Machine-learning estimates, not calculations

crystal & space group & system & functional & remark & result \\
\hline
monoclinic HfO2 & - & complex of an O atom occupying a Hf site and a V_Hf vacancy & ML-predicted HSE06 & shallow levels aren't counted & position of the -2/-3 level above the VBM 2.19 eV \\
3C-SiC & F-43m & P on Si's site next to S on C's site & ML-predicted HSE06 & shallow levels aren't counted & transition level for +3/+2 relative to the VBM 1.56 eV \\